# Machine-learning estimates (not calculations)

crystal & space group & theory & unscreened plasma frequency [eV] \\
\hline
tetragonal YNb4Te14As2 & P-4m2 & ML-r2SCAN+rVV10 & 2.06 \\